Estimated by a model fitted to DFT

Formula; Functional; Remark; Work of separation [J/m2]
Fm-3m CeO2(110) on R-3m SrCN2(01-12); ML-predicted r²SCAN+rVV10; -; 1.45
cubic trinickel silicide (110) on a cubic lithium chloride (100) substrate; ML-predicted r²SCAN+rVV10; this method failed a lab check: work of separation; 0.83
hexagonal titanium(10-10) on a rhombohedral aluminum fluoride (10-14) substrate; ML-predicted r²SCAN+rVV10; this method failed a lab check: work of separation; 1.56
cubic lanthanum(111) on an orthorhombic scandium monosilicide (001) substrate; ML-predicted r²SCAN+rVV10; -; 2.06